Approximate values from a learned model for possibly hypothetical materials (not calculations):

ML-HSE06+SOC gives the junction between In$_{0.75}$Ga$_{0.25}$Sb and InP$_{0.4375}$Sb$_{0.5625}$, (001) orientation, at the in-plane lattice constant of InP (remark: this method failed a lab check) an electron barrier from In$_{0.75}$Ga$_{0.25}$Sb into InP$_{0.4375}$Sb$_{0.5625}$ of -0.11 eV.
ML-HSE06+SOC gives the junction between Al$_{0.25}$Ga$_{0.75}$P and GaAs$_{0.625}$P$_{0.375}$, (001) orientation, at the in-plane lattice constant of Al$_{0.625}$Ga$_{0.375}$P (remark: this method failed a lab check) an electron barrier from Al$_{0.25}$Ga$_{0.75}$P into GaAs$_{0.625}$P$_{0.375}$ of 0.16 eV.
ML-HSE06+SOC predicts that the junction between In$_{0.3125}$Ga$_{0.6875}$As$_{0.375}$Sb$_{0.625}$ and ZnTe, (001) orientation, at the in-plane lattice constant of GaSb (remark: this method failed a lab check) has an electron barrier from In$_{0.3125}$Ga$_{0.6875}$As$_{0.375}$Sb$_{0.625}$ into ZnTe of 1.07 eV.
ML-HSE06+SOC gives Si0.75Ge0.25/In0.25Ga0.75As0.4375P0.5625 on InP(001) (remark: this method failed a lab check) an electron barrier from Si$_{0.75}$Ge$_{0.25}$ into In$_{0.25}$Ga$_{0.75}$As$_{0.4375}$P$_{0.5625}$ of 0.44 eV.
ML-HSE06+SOC predicts that the junction between Al$_{0.125}$Ga$_{0.875}$As$_{0.875}$P$_{0.125}$ and GaAs, (001) orientation, at the in-plane lattice constant of AlAs (remark: this method failed a lab check) has an electron barrier from Al$_{0.125}$Ga$_{0.875}$As$_{0.875}$P$_{0.125}$ into GaAs of -0.14 eV.
ML-HSE06+SOC gives the junction between InAs and In$_{0.5625}$Al$_{0.1875}$Ga$_{0.25}$As, (110) orientation, at the in-plane lattice constant of In$_{0.4375}$Al$_{0.5625}$As (remark: this method failed a lab check) an electron barrier from InAs into In$_{0.5625}$Al$_{0.1875}$Ga$_{0.25}$As of 0.28 eV.
ML-HSE06+SOC gives AlSb/In0.5Al0.5As0.5Sb0.5 on InAs(110) (remark: this method failed a lab check) an electron barrier from AlSb into In$_{0.5}$Al$_{0.5}$As$_{0.5}$Sb$_{0.5}$ of -0.46 eV.
ML-HSE06+SOC predicts that GaAs/In0.625Ga0.375As0.625Sb0.375 on GaSb(001) (remark: this method failed a lab check) has an electron barrier from GaAs into In$_{0.625}$Ga$_{0.375}$As$_{0.625}$Sb$_{0.375}$ of 0.05 eV.
ML-HSE06+SOC predicts that the junction between Zn$_{0.0625}$Cd$_{0.9375}$Se and MgSe, (001) orientation, at the in-plane lattice constant of CdSe (remark: this method failed a lab check) has an electron barrier from Zn$_{0.0625}$Cd$_{0.9375}$Se into MgSe of 1.24 eV.
ML-HSE06+SOC gives the junction between Al$_{0.125}$Ga$_{0.875}$N and In$_{0.1875}$Al$_{0.8125}$N, (10$\bar{1}$0) orientation, at the in-plane lattice constant of GaN (remark: this method failed a lab check) an electron barrier from Al$_{0.125}$Ga$_{0.875}$N into In$_{0.1875}$Al$_{0.8125}$N of 0.12 eV.
ML-HSE06+SOC gives InP/Hg0.375Zn0.625Se on GaAs(001) (remark: this method failed a lab check) an electron barrier from InP into Hg$_{0.375}$Zn$_{0.625}$Se of -0.46 eV.
ML-HSE06+SOC gives the junction between In$_{0.1875}$Al$_{0.375}$Ga$_{0.4375}$N and In$_{0.375}$Al$_{0.5}$Ga$_{0.125}$N, (0001) orientation, at the in-plane lattice constant of GaN (remark: this method failed a lab check) an electron barrier from In$_{0.1875}$Al$_{0.375}$Ga$_{0.4375}$N into In$_{0.375}$Al$_{0.5}$Ga$_{0.125}$N of -0.40 eV.
ML-HSE06+SOC predicts that the junction between GaSb and In$_{0.25}$Al$_{0.75}$As, (001) orientation, at the in-plane lattice constant of GaAs$_{0.375}$Sb$_{0.625}$ (remark: this method failed a lab check) has an electron barrier from GaSb into In$_{0.25}$Al$_{0.75}$As of -0.11 eV.
ML-HSE06+SOC gives In0.1875Ga0.8125Sb/CdS0.625Se0.3125Te0.0625 on GaSb(001) (remark: this method failed a lab check) an electron barrier from In$_{0.1875}$Ga$_{0.8125}$Sb into CdS$_{0.625}$Se$_{0.3125}$Te$_{0.0625}$ of -0.46 eV.
ML-HSE06+SOC predicts that the junction between In$_{0.6875}$Al$_{0.125}$Ga$_{0.1875}$As and GaAs, (001) orientation, at the in-plane lattice constant of InP (remark: this method failed a lab check) has an electron barrier from In$_{0.6875}$Al$_{0.125}$Ga$_{0.1875}$As into GaAs of 0.17 eV.
ML-HSE06+SOC predicts that the junction between In$_{0.3125}$Ga$_{0.6875}$As and Cd$_{0.0625}$Mg$_{0.9375}$S, (001) orientation, at the in-plane lattice constant of GaAs (remark: this method failed a lab check) has an electron barrier from In$_{0.3125}$Ga$_{0.6875}$As into Cd$_{0.0625}$Mg$_{0.9375}$S of 0.78 eV.
ML-HSE06+SOC gives the junction between Al$_{0.5}$Ga$_{0.5}$As$_{0.0625}$Sb$_{0.9375}$ and InAs$_{0.0625}$P$_{0.9375}$, (110) orientation, at the in-plane lattice constant of InAs$_{0.9375}$Sb$_{0.0625}$ (remark: this method failed a lab check) an electron barrier from Al$_{0.5}$Ga$_{0.5}$As$_{0.0625}$Sb$_{0.9375}$ into InAs$_{0.0625}$P$_{0.9375}$ of -1.02 eV.
ML-HSE06+SOC gives the junction between In$_{0.125}$Al$_{0.875}$N and Al$_{0.0625}$Ga$_{0.9375}$N, (0001) orientation, at the in-plane lattice constant of In$_{0.3125}$Al$_{0.6875}$N (remark: this method failed a lab check) an electron barrier from In$_{0.125}$Al$_{0.875}$N into Al$_{0.0625}$Ga$_{0.9375}$N of -0.58 eV.
ML-HSE06+SOC predicts that In0.125Ga0.875As/GaAs0.125P0.875 on InAs(001) (remark: this method failed a lab check) has an electron barrier from In$_{0.125}$Ga$_{0.875}$As into GaAs$_{0.125}$P$_{0.875}$ of 0.23 eV.
ML-HSE06+SOC gives the junction between Al$_{0.3125}$Ga$_{0.6875}$As and AlAs, (110) orientation, at the in-plane lattice constant of AlAs (remark: this method failed a lab check) an electron barrier from Al$_{0.3125}$Ga$_{0.6875}$As into AlAs of -0.11 eV.
ML-HSE06+SOC gives the junction between In$_{0.375}$Ga$_{0.625}$As and Si$_{0.34375}$Ge$_{0.65625}$, (001) orientation, at the in-plane lattice constant of Al$_{0.875}$Ga$_{0.125}$As (remark: this method failed a lab check) an electron barrier from In$_{0.375}$Ga$_{0.625}$As into Si$_{0.34375}$Ge$_{0.65625}$ of 0.24 eV.
ML-HSE06+SOC gives the junction between In$_{0.1875}$Al$_{0.375}$Ga$_{0.4375}$N and Al$_{0.5}$Ga$_{0.5}$N, (10$\bar{1}$0) orientation, at the in-plane lattice constant of Al$_{0.1875}$Ga$_{0.8125}$N (remark: this method failed a lab check) an electron barrier from In$_{0.1875}$Al$_{0.375}$Ga$_{0.4375}$N into Al$_{0.5}$Ga$_{0.5}$N of 0.64 eV.
ML-HSE06+SOC predicts that the junction between In$_{0.75}$Al$_{0.25}$As and Hg$_{0.5}$Mg$_{0.5}$S$_{0.625}$Te$_{0.375}$, (001) orientation, at the in-plane lattice constant of In$_{0.4375}$Ga$_{0.5625}$As (remark: this method failed a lab check) has an electron barrier from In$_{0.75}$Al$_{0.25}$As into Hg$_{0.5}$Mg$_{0.5}$S$_{0.625}$Te$_{0.375}$ of -0.13 eV.
ML-HSE06+SOC gives In0.1875Al0.3125Ga0.5As/In0.25Al0.75P on GaAs(001) (remark: this method failed a lab check) an electron barrier from In$_{0.1875}$Al$_{0.3125}$Ga$_{0.5}$As into In$_{0.25}$Al$_{0.75}$P of -0.22 eV.
ML-HSE06+SOC predicts that the junction between AlN and In$_{0.1875}$Ga$_{0.8125}$N, (0001) orientation, at the in-plane lattice constant of CdO (remark: this method failed a lab check) has an electron barrier from AlN into In$_{0.1875}$Ga$_{0.8125}$N of -1.45 eV.
ML-HSE06+SOC gives Si0.8125Ge0.1875/Si0.84375Ge0.15625 on Si0.25Ge0.75(001) (remark: this method failed a lab check) an electron barrier from Si$_{0.8125}$Ge$_{0.1875}$ into Si$_{0.84375}$Ge$_{0.15625}$ of -0.02 eV.
ML-HSE06+SOC predicts that the junction between GaAs and GaAs$_{0.8125}$P$_{0.1875}$, (001) orientation, at the in-plane lattice constant of GaSb (remark: this method failed a lab check) has an electron barrier from GaAs into GaAs$_{0.8125}$P$_{0.1875}$ of 0.09 eV.
ML-HSE06+SOC predicts that the junction between GaSb and In$_{0.3125}$Ga$_{0.6875}$As$_{0.6875}$P$_{0.3125}$, (001) orientation, at the in-plane lattice constant of GaSb (remark: this method failed a lab check) has an electron barrier from GaSb into In$_{0.3125}$Ga$_{0.6875}$As$_{0.6875}$P$_{0.3125}$ of -0.67 eV.
ML-HSE06+SOC predicts that the junction between Al$_{0.3125}$Ga$_{0.6875}$N and In$_{0.3125}$Al$_{0.6875}$N, (0001) orientation, at the in-plane lattice constant of Al$_{0.0625}$Ga$_{0.9375}$N (remark: this method failed a lab check) has an electron barrier from Al$_{0.3125}$Ga$_{0.6875}$N into In$_{0.3125}$Al$_{0.6875}$N of -0.59 eV.
ML-HSE06+SOC predicts that the junction between Si$_{0.375}$Ge$_{0.625}$ and Ge$_{0.875}$Sn$_{0.125}$, (110) orientation, at the in-plane lattice constant of Ge (remark: this method failed a lab check) has an electron barrier from Si$_{0.375}$Ge$_{0.625}$ into Ge$_{0.875}$Sn$_{0.125}$ of -0.11 eV.
ML-HSE06+SOC gives the junction between Ge and Si$_{0.5}$Ge$_{0.5}$, (110) orientation, at the in-plane lattice constant of GaAs (remark: this method failed a lab check) an electron barrier from Ge into Si$_{0.5}$Ge$_{0.5}$ of -0.13 eV.
ML-HSE06+SOC predicts that the junction between Al$_{0.8125}$Ga$_{0.1875}$As$_{0.9375}$Sb$_{0.0625}$ and AlP, (110) orientation, at the in-plane lattice constant of GaAs (remark: this method failed a lab check) has an electron barrier from Al$_{0.8125}$Ga$_{0.1875}$As$_{0.9375}$Sb$_{0.0625}$ into AlP of -0.36 eV.